Output of a DFT surrogate for real and hypothetical materials.

Ca-Rh-Cu compound Ca$_2$Rh$_2$Cu$_{15}$ (space group R$\bar{3}$m), (0001) facet by ML-DFT (r2SCAN) → surface energy 1.42 J/m2
Mo$_4$Se$_3$N (space group R3m) by ML-DFT (r2SCAN) → bulk modulus 66 GPa
amorphous Si64Al24B12 oxynitride with 37% N by ML-DFT (r2SCAN) (remark: a learned potential made the glass) → static dielectric constant 6.26
TiSe$_2$–monolayer MoSi$_2$N$_4$ interface by ML-r2SCAN+rVV10 with HSE06 band edges (remark: this method failed a lab check) → electron barrier 1.79 eV
potassium magnesium phosphide (KMg$_4$P$_3$) (space group Cmcm) by ML-DFT (r2SCAN) → static dielectric constant 14.1
cubic Mg$_2$Sn(110)/tetragonal Ba$_2$ZrS$_4$(001) interface by ML-r2SCAN+rVV10 with HSE06 band edges → valence offset (film less substrate) 2.27 eV
Hf-Nb-Bi compound HfNbBi (space group C2/m) by ML-DFT (r2SCAN) → predicted band gap 0.00 eV
samarium chromite (SmCrO$_3$) (space group P$\bar{3}$c1) by ML-r2SCAN, quasi-harmonic to first order → mean linear thermal expansion at 300 K by r2SCAN 7.4 10⁻⁶/K